Ca4Cu2Ag3 (space group P-3m1) by ML-r²SCAN => visible transmittance T_vis at a film thickness of 10 nm 45.6 %
Pd4Ag3Zn (space group P4/mmm, tetragonal) by ML-r²SCAN => visible transmittance T_vis at a film thickness of 10 nm 30.1 %
Pr7Ir2Te2 (space group Imm2, orthorhombic) by ML-r²SCAN => visible transmittance T_vis at a film thickness of 10 nm 37.1 %
Ge4RuPd2 (space group R-3m, rhombohedral) by ML-r²SCAN => visible transmittance T_vis at a film thickness of 10 nm 22.6 %
Nb4Ni8Sn4As (space group P4/mmm, tetragonal) by ML-r²SCAN => visible transmittance T_vis at a film thickness of 10 nm 22.0 %
LaNbSn (space group P4/nmm, tetragonal) by ML-r²SCAN => visible transmittance T_vis at a film thickness of 10 nm 21.9 %
Lu2Ir4AlPb3 (space group P-4m2, tetragonal) by ML-r²SCAN => visible transmittance T_vis at a film thickness of 10 nm 25.0 %
La2Pd3Si (space group R-3m, rhombohedral) by ML-r²SCAN => visible transmittance T_vis at a film thickness of 10 nm 25.5 %